ML-r2SCAN with HSE06 band edges predicts that an Al_Mg center in Zn3Mg2SeS4 (space group I-4m2) (remark: further charges may be stable) has a (+/0) level relative to the valence band maximum of 3.5 eV.
ML-DFT-HSE06 predicts that a Cl_O center in Bi3InTi4O14 (space group Ima2) (remark: further charges may be stable) has a (+/0) level relative to the valence band maximum of 3.4 eV.
ML-DFT-HSE06 predicts that a W_Ta center in TaRhSr2O6 (space group I4/m) (remark: further charges may be stable) has a (+/0) level relative to the valence band maximum of 2.2 eV.
ML-DFT-HSE06 predicts that Al on Bi's site in Ba2MgBi2 (space group Cmc21) (remark: further charges may be stable) has a (+/0) level relative to the valence band maximum of 0.1 eV.
ML-r2SCAN with HSE06 band edges predicts that a La_Hg center in ordered HgTe0.5S0.5 (space group P-4m2) (remark: further charges may be stable) has a (+/0) level relative to the valence band maximum of 0.2 eV.
ML-DFT-HSE06 gives a H_i center in ordered Mg0.25Zn0.75O (space group Cm) (remark: further charges may be stable) a (+/0) level relative to the valence band maximum of 3.0 eV.
ML-DD-RSH-CAM predicts that a Sn_In center in AgIn2Mg2LiSe6 (space group P1) (remark: further charges may be stable) has a (+/0) level relative to the valence band maximum of 2.3 eV.
ML-r2SCAN with HSE06 band edges gives a Ho_Li center in alpha-AlLi5O4 (remark: further charges may be stable; 4f levels left out) a (+/0) level relative to the valence band maximum of 5.7 eV.
ML-DFT-HSE06 gives a Mo_V center in V2Bi4O11 (space group P-1) (remark: further charges may be stable) a (+/0) level relative to the valence band maximum of 2.5 eV.
ML-DD-RSH-CAM predicts that interstitial H in In3GaO6 (space group R-3) (remark: further charges may be stable) has a (+/0) level relative to the valence band maximum of 4.1 eV.
ML-DFT-HSE06 predicts that a La_Ba center in Ba3BO3P (space group P63/mmc) (remark: further charges may be stable) has a (+/0) level relative to the valence band maximum of 2.2 eV.
ML-DD-RSH-CAM predicts that an O_Si center in orthorhombic inverse perovskite Ca3SiO (space group Pnma) (remark: further charges may be stable) has a (+/0) level relative to the valence band maximum of 0.3 eV.
ML-DFT-HSE06 predicts that an Al_Zn center in ordered Mg0.5Zn0.5O (space group Pmc21) (remark: further charges may be stable) has a (+/0) level relative to the valence band maximum of 3.8 eV.
ML-r2SCAN+rVV10 with HSE06 band edges predicts that a V_As center in In12ZnBe3Te4As12 (space group P-1) (remark: further charges may be stable) has a (+/0) level relative to the valence band maximum of 0.6 eV.
ML-r2SCAN+rVV10 with HSE06 band edges gives a P_Al center in chalcopyrite Ga0.5Al0.5P (remark: further charges may be stable) a (+/0) level relative to the valence band maximum of 1.5 eV.
ML-r2SCAN with HSE06 band edges gives a N_Y center in Ga5InY4N10 (space group P1) (remark: further charges may be stable) a (+/0) level relative to the valence band maximum of 1.1 eV.
ML-DFT-HSE06 gives a V_F center in ThOF2 (space group P-3c1) (remark: further charges may be stable) a (+/0) level relative to the valence band maximum of 5.6 eV.
ML-DFT-HSE06 gives a Si_Ga center in Ga4CdSb4Se (space group R3m) (remark: further charges may be stable) a (+/0) level relative to the valence band maximum of 0.8 eV.
ML-r2SCAN+rVV10 with HSE06 band edges predicts that Mn on Mo's site in MoSeS (space group P-3m1) (remark: further charges may be stable) has a (+/0) level relative to the valence band maximum of 0.2 eV.
ML-DFT-HSE06 predicts that S on Mn's site in Cd4MnS5 (space group R3m) (remark: further charges may be stable) has a (+/0) level relative to the valence band maximum of 0.7 eV.
ML-DD-RSH-CAM predicts that a V_P center in In3Na4P5 (space group F-43m) (remark: further charges may be stable) has a (+/0) level relative to the valence band maximum of 1.0 eV.
ML-r2SCAN with HSE06 band edges gives Zn on Ta's site in AlTaO4 (space group C2/m) (remark: further charges may be stable) a (+/0) level relative to the valence band maximum of 1.0 eV.
ML-r2SCAN with HSE06 band edges gives interstitial O in LaVO4 (space group Cmcm) (remark: further charges may be stable) a (+/0) level relative to the valence band maximum of 1.5 eV.